formula, symmetry, theory, static εr
AuTaO4, P21/m, ML-r2SCAN, 17.6
TiMnO4, "Cmmm, orthorhombic", ML-r²SCAN+U and HSE06, 56.7
TlAg10Sb3Te3O12, P-1, ML-r²SCANh, 15.2
Ba4Bi2O9, P-1, ML-r2SCAN, 21.2
Sr2YGaCr2O7, Ima2, ML-r²SCAN+U and HSE06, 14.4
magnesium cobaltite (MgCo2O4), "Pnma, orthorhombic", ML-r²SCAN+U, 12.7
TlV2O6, P-1, ML-r²SCAN+U and HSE06, 21.6
Ga35BN36, "P3m1, trigonal", ML-r²SCAN and PBEsol+U, 10.5
Rb2AuSbS4, P21/m, ML-r²SCAN and r²SCAN+rVV10, 8.1
VSr2S4, "P21/m, monoclinic", ML-r²SCAN+U+rVV10 and HSE06, 12.0
HoTeWClO5, P-1, "ML-r²SCAN+U, with PBEsol+U's ε∞", 13.1
Rb2CaNp3O12, C2/m, ML-PBEsol+U, 12.0
Cu2MgO3, Cmmm, "ML-r²SCAN+U, with HSE06's ε∞", 11.1
CuIn2VSb2O12, "P-1, triclinic", ML-r²SCAN+U and HSE06, 17.5
BaCdC2O6, "R-3, rhombohedral", ML-r2SCAN, 10.2
HgAgLi2F8, "P-1, triclinic", ML-r2SCAN, 7.6
praseodymium oxychloride (PrOCl), "P4/nmm, tetragonal", ML-r2SCAN, 13.4
Sr9Na3Ge6Sb13, "P-1, triclinic", ML-r2SCAN, 18.5
Tm6K3O10Cl, "R3m, rhombohedral", ML-r2SCAN, 12.9
ZrTiSi4O12, P1, ML-r2SCAN, 7.1
Sc2BiSI6Cl, P-1, ML-r²SCAN and r²SCAN+rVV10, 10.1
GaMnGd3S7, "P63, hexagonal", ML-r²SCAN and HSE06, 16.4
VZrCa2O6, "C2/m, monoclinic", ML-r²SCAN+U and HSE06, 56.1
Nb2Ra2O7, "Cmc21, orthorhombic", ML-PBEsol+U, 58.7